Estimates, from a fitted model

ML-estimated electrical resistivity ρ [μΩ cm]:
Sm5Ga2Ru3 = 133
Ag2Mg = 3.89
AsPb = 38.3
K0.95Ni1.767Pt0.093Se2 = 283
CaNi4P2 = 47.9
YCo2P2 = 40.0
SrSiSn3 = 52
Mn3Fe3Ni3BP7 = 133
Fm-3m SiIr2Rh = 55
LaB2 = 45.3
Er2BiRu2 = 66
Zr3TaFe8 = 88
Nb2InAu = 52
Im-3 Pr(Ga3Rh)4 = 118
Hf6Si7Cu16 = 80
PtB6 = 64